Estimates, from a fitted model

Columns: ML-estimated volume per atom [Å³]; ML-estimated bulk modulus [GPa]; ML-estimated Vickers hardness [HV]; ML-estimated Debye temperature Θ_D [K]; ML-estimated formation enthalpy [eV/atom]
orthorhombic LiAlS<sub>3</sub>O<sub>6</sub>F<sub>4</sub> (Pnma), 13.67 19.2 310 333 -2.1
K<sub>2</sub>Fe<sub>2</sub>H<sub>8</sub>C<sub>4</sub>I<sub>2</sub>O<sub>13</sub>, 13.66 26.2 180 273 -1.3
SrAsO<sub>2</sub>N, 15.09 61 380 356 -1.8
Al3Fe20B6, 10.43 184 1000 521 -0.21
Mn<sub>2</sub>TlAsO<sub>4</sub>, 15.52 56 290 277 -1.6
In<sub>5</sub>S<sub>0.7</sub>Mo<sub>17.3</sub>O<sub>28</sub>, 12.25 157 1000 404 -1.7
K4Fe3Ge3BrO12 (P-43n), 17.38 54 360 327 -1.9
Co2Ag3F14, 13.25 25.6 260 243 -1.6
AgO<sub>2</sub>, 12.13 79 420 308 0.08
CaNiPHO<sub>5</sub>, 10.34 98 608 546 -2.4
NaErP4O12 (P21/c), 12.86 56 529 446 -2.8
monoclinic K<sub>3</sub>FeGe<sub>6</sub>N<sub>6</sub> (P2<sub>1</sub>/c), 17.00 67 596 377 -0.24
GdB2Pd3, 13.66 168 795 329 -0.58
monoclinic CuIF<sub>10</sub> (P2<sub>1</sub>/c), 14.21 13.6 160 204 -1.5
Sr<sub>2</sub>FeCu<sub>2</sub>Se<sub>2</sub>O<sub>2</sub>, 16.85 69 330 247 -1.6
YFe<sub>5</sub>In<sub>7</sub>, 18.36 92 440 284 -0.12
Co<sub>0.95</sub>Sb<sub>0.05</sub>, 11.58 175 280 413 0.00
P<sub>9</sub>Pb<sub>7</sub>Se<sub>20</sub>, 25.4 36.9 90 169 -0.28
LiFeF4, 11.06 61 270 461 -2.8
Cs<sub>2</sub>Zr(BS<sub>3</sub>)<sub>2</sub>, 25.9 20.5 220 208 -1.3
BaSi<sub>2</sub>NiO<sub>6</sub>, 13.02 82 793 441 -2.9
Y<sub>0.15</sub>Ti<sub>2.85</sub>Ta, 18.15 111 370 236 -0.02
Sr<sub>2</sub>CaPtSe<sub>6</sub>, 25.6 48.4 230 210 -1.3
hexagonal CdBi (P6<sub>3</sub>mc), 31.3 34.3 76 113 0.02